Values estimated by a neural network for known or invented materials (not first-principles results)

crystal	theory	interface energy [J/m²]
Co2Si on InGaAs2(001)	ML-r²SCAN	1.59
HfW2 on α-Ga2O3(0001)	ML-r²SCAN	-3.21
Zr5Si3 on an AlGaN2(0001) substrate	ML-r²SCAN	0.45
AuSn on an InAlAs2(001) substrate	ML-r²SCAN	0.62
CaMg2 on a GaAs(110) substrate	ML-r²SCAN	-1.09
Ni2Si on a ZnO(10-10) substrate	ML-r²SCAN	1.23
Co on an AlGaAs2(001) substrate	ML-r²SCAN	1.97
AuCu3 on a Ge(110) substrate	ML-r²SCAN	0.84